Neither calculated nor measured, every value below is a machine-learned model's estimate of what the named method would find. Some random noise has been added.

For the Mo8P5/Ge(001) interface with an interstitial S atom (remark: an idealized interface), the segregation energy (minimum dopant energy over interface sites minus its energy within the semiconductor) at the surrogate r2SCAN level of theory is -3.3 eV.
We consider the Zr_i defect in the interfacial region of Mo3Ge/Si(110) (remark: an idealized interface), for which the surrogate r2SCAN bulk-to-interface segregation energy is about -2.50 eV.
In surrogate r2SCAN, the minimum segregation energy (interface minus semiconductor interior, at the most favourable site) associated with an interstitial Li atom located at the Ge(001)/PdIn (CsCl type) boundary (remark: an idealized interface) is about -0.7 eV.
The surrogate r2SCAN value of the dopant segregation energy for a single Zn atom replacing Si at the junction of amorphous Ta0.6Si0.4O2.3 and Si(001) (remark: an idealized interface; a learned potential made the glass) is 0.2 eV.
As for an interstitial Al atom located at the Ge(110)/FeGe (FeSi type) boundary (remark: an idealized interface), the segregation energy (best interface site versus semiconductor bulk, negative values favour pile-up) with surrogate r2SCAN comes out at -3.7 eV.
Question: For an interstitial Fe atom at the buried interface of Zn-covered SiGe(110) (remark: an idealized interface), what is the dopant segregation energy (positive if the dopant prefers the semiconductor interior to every interface site) in surrogate r2SCAN? Answer: -1.5 eV.
